ML-r2SCAN gives K2Dy4Cu4S9 [No. 12] an effective mass of a hole (m*h) of 1.06 m_e.
ML-r²SCAN+rVV10 gives C9H7Br2NO2 [No. 9] an effective mass of a hole (m*h) of 7.3 m_e.
ML-r²SCAN+U+rVV10 gives CrCd2F6 [P-1] an effective mass of a hole (m*h) of 12.5 m_e.
ML-r²SCAN+rVV10 gives C8H8N2S2 [No. 14] an effective mass of a hole (m*h) of 5.5 m_e.
ML-r²SCAN+rVV10 gives H29C29Se2N [No. 155] an effective mass of a hole (m*h) of 7.7 m_e.
ML-r2SCAN gives Y2CuScO4 [P-6m2] an effective mass of a hole (m*h) of 4.0 m_e.
ML-r²SCAN+rVV10 predicts that B2H9Ag2N2S3Sb [No. 7] has an effective mass of a hole (m*h) of 1.38 m_e.
ML-r²SCAN+rVV10, without spin-orbit coupling, averaged at 300 K, over all directions gives MgGd2O4 [No. 227] an average hole effective mass of 2.72 m_e.
ML-r²SCAN+rVV10 gives SnP2O3S3 [No. 146] an effective mass of a hole (m*h) of 1.60 m_e.
ML-r2SCAN gives In9Cu9Si3B4Se24S6 [No. 160] an effective mass of a hole (m*h) of 1.75 m_e.
ML-r²SCAN+rVV10 gives C34H20ZnO8 [No. 2] an effective mass of a hole (m*h) of 9.7 m_e.
ML-r²SCAN+rVV10 gives Ag3InZrSe4 [No. 215] an effective mass of a hole (m*h) of 0.95 m_e.